Estimates from a network trained on simulations (not calculations):

ML-r2SCAN meta-GGA run on Li6Ca6V2IrO16 [I4cm], temp. 300 K finished: lattice thermal conductivity in 100 nm grains = 2.02 W/(m K)
ML-r2SCAN meta-GGA run on Rh4SnTe3 [P6_3/mmc] finished: colour CIELAB (L*) = 76.7
ML-r2SCAN meta-GGA run on Sc2TiNi9 [P4/mmm] finished: interband ε2 (5 eV) = 7.76
ML-r2SCAN+U run on AuCu3Mn4O12 [Im-3] finished: log moment slope with log volume = 0.82